# ML estimates for materials that may not exist

formula; symmetry; case; theory; remark; result
In3Mo3Pt31S39; R3m; -; ML-r2SCAN; -; compression modulus 125 GPa
orthorhombic CaNb₂O₄; Pbcm; fluorine at the oxygen position, growth conditions giving the lowest defect formation energy; ML-r2SCAN with HSE06 band edges; further charges may be stable; ΔH_f (E_F = E_VBM + E_g/2) 1.69 eV
C2/m TaSb₂(001)/Ia-3 Sc₂O₃(110) stack; -; -; ML-r2SCAN+rVV10 with HSE06 band edges; this method failed a lab check; Schottky barrier to the conduction band 1.34 eV
V3Ba on amorphous HfO2; -; -; ML-r2SCAN; "a learned potential made the glass; this method failed a lab check"; metal gate effective work function 3.31 eV
tetragonal BaSr₂F₆; I4/mmm; lithium at the strontium position; ML-r2SCAN with HSE06 band edges; further charges may be stable; ε(1-/0) − E_v 2.61 eV
LiRuAl2; P4/mmm; -; ML-r2SCAN; -; shear modulus G 82 GPa
Nb3Sb on 3C-SiC(001); -; -; ML-r2SCAN; -; interface energy 2.04 J m⁻²
melt-quenched amorphous Ge-Te-Se (39 at.% Te and 12 at.% Se, balance Ge); -; -; ML-r2SCAN+rVV10; a learned potential made the glass; E 29.3 GPa